Q: What does ML-r2SCAN give for NbLuO$_4$ (space group P2/c, #13) (at 300 K)?
A: The median mean free path of heat-carrying phonons is 17.6 nm.

Q: What does ML-r2SCAN give for IrSrAsO$_6$ (space group P312, #149) (at 300 K)?
A: The median mean free path of heat-carrying phonons is 29.8 nm.

Q: What does ML-r2SCAN give for Ga$_2$CdO$_4$ (space group Fd$\bar{3}$m, #227) (at 300 K)?
A: The median mean free path of heat-carrying phonons is 72 nm.

Task: estimate the ML-r2SCAN+rVV10 result for Rb4CdP2 (space group R-3m) (at 300 K).
Answer: median mean free path of heat-carrying phonons 18.1 nm

Q: What does ML-r2SCAN give for SnPtO$_4$ (space group P2/m, #10) (at 300 K)?
A: The median mean free path of heat-carrying phonons is 68 nm.

Q: What does ML-r2SCAN+U give for Ir$_2$Ni$_2$ZnLa$_2$O$_{11}$ (space group C2/m, #12) (at 300 K)?
A: The median mean free path of heat-carrying phonons is 33.1 nm.

Q: What does ML-r2SCAN give for Ta2RhIrGe2 (space group Pm) (at 300 K)?
A: The median mean free path of heat-carrying phonons is 90 nm.

Q: What does ML-r2SCAN+rVV10 give for MgCsSb (space group P4/nmm, #129) (at 300 K)?
A: The median mean free path of heat-carrying phonons is 24.3 nm.

Task: estimate the ML-r2SCAN result for Zn$_2$GeS$_4$ (space group I$\bar{4}$2m, #121) (at 300 K).
Answer: median mean free path of heat-carrying phonons 145 nm

Q: What does ML-r2SCAN give for CaSb$_2$O$_6$ (space group P$\bar{3}$1m, #162) (at 300 K)?
A: The median mean free path of heat-carrying phonons is 44 nm.

Q: What does ML-r2SCAN give for Bi$_2$BaO$_4$ (space group Fd$\bar{3}$m, #227) (at 300 K)?
A: The median mean free path of heat-carrying phonons is 18.8 nm.

Task: estimate the ML-r2SCAN result for Ge5B4O11 (space group P1) (at 300 K).
Answer: median mean free path of heat-carrying phonons 30.8 nm

Q: What does ML-r2SCAN give for ordered Ca$_2$Ge$_{0.5}$Si$_{0.5}$ (space group R$\bar{3}$m, #166) (at 300 K)?
A: The median mean free path of heat-carrying phonons is 24.6 nm.

Q: What does ML-r2SCAN give for Bi$_2$Ag$_{49}$TlS$_{28}$ (space group I4$_1$/amd, #141) (at 300 K)?
A: The median mean free path of heat-carrying phonons is 4.3 nm.

Task: estimate the ML-r2SCAN result for SrFeEr$_3$S$_7$ (space group P6$_3$, #173) (at 300 K).
Answer: median mean free path of heat-carrying phonons 24.8 nm

Task: estimate the ML-r2SCAN+rVV10 result for CuLaTeSe (space group P2$_1$/c, #14) (at 300 K).
Answer: median mean free path of heat-carrying phonons 25.2 nm

Q: What does ML-r2SCAN+U give for Cr$_4$MnZnO$_8$ (space group I4mm, #107) (at 300 K)?
A: The median mean free path of heat-carrying phonons is 180 nm.

Q: What does ML-r2SCAN+rVV10 give for Gd2CF2 (space group P-3m1) (at 300 K)?
A: The median mean free path of heat-carrying phonons is 23.5 nm.

Task: estimate the ML-r2SCAN+U result for V$_2$SrO$_6$ (space group C2/m, #12) (at 300 K).
Answer: median mean free path of heat-carrying phonons 5.4 nm

Task: estimate the ML-r2SCAN result for K$_2$BaMgP$_2$O$_8$ (space group P$\bar{3}$, #147) (at 300 K).
Answer: median mean free path of heat-carrying phonons 7.5 nm

Q: What does ML-r2SCAN give for Sn$_2$Ca$_3$O$_7$ (space group Cmc2$_1$, #36) (at 300 K)?
A: The median mean free path of heat-carrying phonons is 50 nm.

Task: estimate the ML-r2SCAN result for ZnSr$_2$Ge$_2$O$_7$ (space group P$\bar{4}$2$_1$m, #113) (at 300 K).
Answer: median mean free path of heat-carrying phonons 14.3 nm

Q: What does ML-r2SCAN give for CaSiN$_2$ (space group P2$_1$/c, #14) (at 300 K)?
A: The median mean free path of heat-carrying phonons is 6.0 nm.

Q: What does ML-r2SCAN+U give for PuCsO$_4$ (space group P2$_1$/c, #14) (at 300 K)?
A: The median mean free path of heat-carrying phonons is 7.3 nm.

Task: estimate the ML-r2SCAN result for MgAlB4O6F5 (space group P-1) (at 300 K).
Answer: median mean free path of heat-carrying phonons 8.1 nm

Q: What does ML-r2SCAN+rVV10 give for HgMn7Te8 (space group F-43m) (at 300 K)?
A: The median mean free path of heat-carrying phonons is 63 nm.

Q: What does ML-r2SCAN+rVV10 give for Al$_4$HgAs$_4$O (space group R3m, #160) (at 300 K)?
A: The median mean free path of heat-carrying phonons is 22.6 nm.

Task: estimate the ML-r2SCAN+rVV10 result for Ba1 Sb2 Sr1 Zn1 (space group Fdd2) (at 300 K).
Answer: median mean free path of heat-carrying phonons 16.1 nm

Task: estimate the ML-r2SCAN result for Cd2 K2 S4 Zn1 (space group Cmm2) (at 300 K).
Answer: median mean free path of heat-carrying phonons 9.5 nm

Q: What does ML-r2SCAN+rVV10 give for SiAs$_2$Se$_7$ (space group P2$_1$/c, #14) (at 300 K)?
A: The median mean free path of heat-carrying phonons is 10.9 nm.

Task: estimate the ML-r2SCAN+rVV10 result for GaAgGeSe$_4$ (space group I$\bar{4}$, #82) (at 300 K).
Answer: median mean free path of heat-carrying phonons 61 nm

Task: estimate the ML-r2SCAN+U result for VU$_2$SrBa$_6$O$_{14}$ (space group P$\bar{1}$, #2) (at 300 K).
Answer: median mean free path of heat-carrying phonons 14.8 nm